Output of a DFT surrogate

Q: What does ML-r²SCAN give for Y8Co4NiSn4Rh5 (Cmmm, #65)?
A: The reflectance (dip in reflectance) is 46 %.